Surrogate-model predictions (not first-principles results).

With ML-r²SCAN+rVV10, we obtain for hexagonal K3Sb(10-10) on hexagonal Na3P(0001), fit 3 (remark: this method failed a lab check) an interfacial work of separation of 0.45 J/m².

Calculations on WC-type MoP(10-11) on TiTa(101) (P4/mmm) with ML-r²SCAN+rVV10 (remark: this method failed a lab check) yield an interfacial work of separation of 4.81 J/m².

With ML-r²SCAN+rVV10, we obtain for orthorhombic InOF(011) on orthorhombic TiSi(001) (remark: this method failed a lab check) an interfacial work of separation of 1.94 J/m².

With ML-r²SCAN+rVV10, we obtain for orthorhombic V3B4(001) on cubic Si(110), fit 3 (remark: this method failed a lab check) an interfacial work of separation of 3.92 J/m².